SbTe in Fm-3m, (111) face
functional: ML-RPBE
ΔE_O (RPBE): 1.12 eV

SmPd2Bi in Pmma, (310) surface
functional: ML-r²SCAN
E_ads(H) from r2SCAN: -0.37 eV

TiWRh6 in P-6m2, (20-23) surface
functional: ML-r²SCAN
r2SCAN-calculated adsorption energy E_ads for NH₃: -1.21 eV

Fe5Si6 in Immm, (123) surface
functional: ML-r²SCAN
E_ads(H) from r2SCAN: -0.42 eV

RaGa₁₂O₁₉ in P6₃/mmc, (10-10) face
functional: ML-RPBE
ΔE_O (RPBE): 2.31 eV

Ca₄Mg₄CN in R-3, (10-11) face
functional: ML-RPBE
ΔE_N (RPBE): -0.70 eV

FeBa₅Ge₂ in P4/mmm, (100) face
functional: ML-r²SCAN
r2SCAN-calculated adsorption energy E_ads for CO: -1.82 eV

PtAl₃ in Cmcm, (021) face
functional: ML-RPBE
ΔE_S (RPBE): -1.64 eV

LaSiTe₃ in R-3, (0001) face
functional: an ML model of the study of adsorption in HSE06+D4 (starting from r2SCAN+rVV10's structures)
S adsorption energy (HSE06+D4): 0.93 eV

Ca2FeGa2TiO8 in Pmn21, (010) surface
functional: ML-r²SCAN
E_ads(F) from r2SCAN: -1.61 eV

In₂VN in P6₃/mmc, (10-12) face
functional: an ML model of the study of adsorption in HSE06 (starting from r2SCAN's structures)
E_ads of CO (HSE06): -0.91 eV

FeNbRe₂ in Fm-3m, (110) face
functional: ML-RPBE
ΔE_N (RPBE): -1.60 eV

Y3Cu4 in Immm, (015) surface
functional: ML-r²SCAN
E_ads(H) from r2SCAN: -0.86 eV

MgAl₂Te₄ in I-4, (110) face
functional: an ML model of the study of adsorption in HSE06+D4 (starting from r2SCAN+rVV10's structures)
E_ads of CO (HSE06+D4): -0.66 eV

Cu₆HfO₈ in Fm-3m, (111) face
functional: ML-r²SCAN
r2SCAN-calculated adsorption energy E_ads for NH₃: -1.26 eV

PbZrO₄ in P2/c, (100) face
functional: ML-RPBE
ΔE_CO* (RPBE): -0.55 eV

Ti₉Al₃Ni₁₀Ge₁₄Pt₈ in P3m1, (01-12) face
functional: an ML model of the study of adsorption in HSE06+D4 (starting from r2SCAN's structures)
H adsorption energy (HSE06+D4): -0.84 eV

RbNb₂O₄ in Pmmn, (100) face
functional: ML-RPBE
ΔE_N (RPBE): 1.28 eV

RhZr₂₄O₄₇ in P1, (1-10) face
functional: ML-r²SCAN
r2SCAN-calculated adsorption energy E_ads for NH₃: -1.51 eV

Se2VCo3 in P63/mmc, (10-10) surface
functional: ML-RPBE
ΔE_CO* (RPBE): -1.21 eV

LaSc₃In₄Cu₉ in P6/mmm, (11-20) face
functional: ML-r²SCAN
E_ads(H) from r2SCAN: -0.88 eV

Sc₁₀Sb₃Se₃ in P-62m, (0001) face
functional: ML-RPBE
ΔE_H (RPBE): -1.17 eV

Gd₈AuGa₇O₂₄ in P-1, (001) face
functional: an ML model of the study of adsorption in HSE06 (starting from r2SCAN's structures)
E_ads of OH (HSE06): 1.13 eV

V4GeC2 in Cmcm, (130) surface
functional: ML-RPBE
ΔE_N (RPBE): -1.25 eV

Sc₃Fe₂Ge₄ in P-1, (101) face
functional: an ML model of the study of adsorption in HSE06 (starting from r2SCAN's structures)
E_ads of HCOO (HSE06): -3.17 eV

In₃Ir₂S in C2/c, (110) face
functional: ML-RPBE
ΔE_H (RPBE): -0.48 eV

CrHoO₃ in R-3, (10-17) face
functional: an ML model of the study of adsorption in HSE06 (starting from r2SCAN's structures)
E_ads of CH₃ (HSE06): 0.40 eV

MgY₂O₄ in Imma, (001) face
functional: ML-RPBE
ΔE_N (RPBE): 2.00 eV

Ti₅ZnAs₂ in I4/mcm, (001) face
functional: ML-r²SCAN
E_ads(F) from r2SCAN: -3.01 eV

TaFeAl in Imma, (211) face
functional: an ML model of the study of adsorption in HSE06 (starting from r2SCAN's structures)
H adsorption energy (HSE06): -1.00 eV

SnZn2As2 in P1, (01-1) surface
functional: an ML model of the study of adsorption in HSE06 (starting from r2SCAN's structures)
O adsorption energy (HSE06): 0.81 eV

Ti4Ir2O in Fd-3m, (311) surface
functional: an ML model of the study of adsorption in HSE06+D4 (starting from r2SCAN's structures)
S adsorption energy (HSE06+D4): -3.66 eV